Rough figures, taken from calculations and perturbed at random.

Property: ΔE_m for 3D migration; system: Sr migration by the vacancy mechanism in TiO2 (P42/mnm, rutile, on Ti's site, paired with a vacancy of Ti, charge -6) (remark: The guest and the vacancy have formal charges of one sign, so they may repel, and be kept together only by the definition); approximate DFT-HSE06 value: 1.64 eV.
Our approximate DFT-r2SCAN estimate of the interfacial segregation energy relative to bulk AlN for the AlN/GaN(0001) heterostructure with an interfacial N atom replaced by Bi (sheet concentration of 0.71×10¹⁴ atoms/cm²) is about -1.8 eV.
Here the ΔE_seg per defect for the (11-21) ruthenium grain boundary containing an interstitial oxygen impurity in cavity 2 is given by approximate r2SCAN (VASP, on a learned potential's structure, cutoff ev: 450, mesh ang: 32, semicore: True) as about -0.92 eV.
Approximate DFT-HSE06 | W diffusing interstitially in zinc-blende boron nitride (2+ charge state) | ΔE_m for 3D migration | 2.12 eV
